ML estimates for possibly hypothetical materials (not simulated directly).

Rh4GaSb (Cmcm); ML-PBEsol + SOC; room-temperature resistivity 55 μΩ·cm
ZrRuAl3 (P-31m); ML-r²SCAN; room-temperature resistivity 34.9 μΩ·cm
LiCaAu2Ge2 (Pmn21); ML-r²SCAN; room-temperature resistivity 31.4 μΩ·cm
Mn11V14Ru11W6N14 (P4/mmm); ML-r²SCAN; room-temperature resistivity 51 μΩ·cm
C15 TmAl2; ML-r²SCAN; room-temperature resistivity 28.4 μΩ·cm
Ce4Sm2Ni3Bi6 (R-3m); ML-r²SCAN; room-temperature resistivity 93 μΩ·cm
MoMn3AlAs4 (Pm); ML-PBEsol + SOC; room-temperature resistivity 90 μΩ·cm
LaMgPt11 (Pbam); ML-GGA-PBEsol; room-temperature resistivity 32.2 μΩ·cm
CaDyHfAg6 (Ama2); ML-r²SCAN; room-temperature resistivity 27.1 μΩ·cm
Er2MgNi2 (R-3); ML-r²SCAN; room-temperature resistivity 42.1 μΩ·cm
ScV (I41/amd); ML-r²SCAN; room-temperature resistivity 131 μΩ·cm
NaIn2Ga (P4/mmm); ML-GGA-PBEsol; room-temperature resistivity 13.2 μΩ·cm
As3C2O (C2/m); ML-r²SCAN; room-temperature resistivity 30.5 μΩ·cm
LiSr2C12As (P-3m1); ML-GGA-PBEsol; room-temperature resistivity 7.2 μΩ·cm
MgRh2Ge2 (P21/m); ML-r²SCAN; room-temperature resistivity 40.4 μΩ·cm
Ru15CuB24 (P-62m); ML-r²SCAN; room-temperature resistivity 16.9 μΩ·cm